Properties predicted by machine learning for real and hypothetical materials (not first-principles results)

[ML-HSE] Nb1 O5 P1 (space group C2/c, No. 15): estimated band gap = 4.11 eV
[ML-HSE] Ga3 N4 Sc1 (space group Cmc21, No. 36): estimated band gap = 3.53 eV
[ML-HSE] Ca1 Mg1 O4 Pt1 (space group P-1, No. 2): estimated band gap = 3.24 eV
[ML-GW (G0W0@r²SCAN)] RaZnCl4 (space group I41/a): estimated band gap = 7.51 eV